Machine-learning estimates, not calculations

Calculations on Ir₂Si(100) [Pnma]/samarium oxysulfide (011̄1) [P3̄m1] with ML-estimated r2SCAN+rVV10 (remark: this method failed a lab check: work of separation) yield an ideal work of separation (W_sep) of 1.9 J/m2. With ML-estimated r2SCAN+rVV10, we obtain for vanadium phosphide (101̄0) [P6₃/mmc]/tantalum nitride (112̄0) [P6̄2m] an ideal work of separation (W_sep) of 1.7 J/m2. Calculations on zirconium disilicide (010) [Cmcm]/molybdenum(110) [Im3̄m] with ML-estimated r2SCAN+rVV10 yield an ideal work of separation (W_sep) of 5 J/m2. With ML-estimated r2SCAN+rVV10, we obtain for P63/mmc Be(0001) on I4/mcm Cr5B3(001) an ideal work of separation (W_sep) of 5.3 J/m2. Calculations on ZrPtGe(100) [Pnma]/cobalt(110) [Fm3̄m] with ML-estimated r2SCAN+rVV10 yield an ideal work of separation (W_sep) of 4.3 J/m2. With ML-estimated r2SCAN+rVV10, we obtain for P42/mnm MgSb2O6(001) on P42/mnm FeF2(001) an ideal work of separation (W_sep) of 2.6 J/m2. Calculations on the rock salt-type vanadium nitride (110)/titanium(0001) interface with ML-estimated r2SCAN+rVV10 (remark: this method has passed no lab check, and failed one on pairs that react) yield a separation work of 5.2 J/m2. Calculations on indium(001) [I4/mmm]/tin monosulfide (100) [Pnma] with ML-estimated r2SCAN+rVV10 (remark: this method failed a lab check: work of separation) yield an ideal work of separation (W_sep) of 0.5 J/m2.